orthorhombic HgPt2O5 (space group #63) by ML-DFT-r2SCAN → cohesive energy with SOC 3.60 eV per atom
tetragonal NAt4I (space group #129) by ML-r2SCAN+rVV10 → cohesive energy with SOC 1.68 eV per atom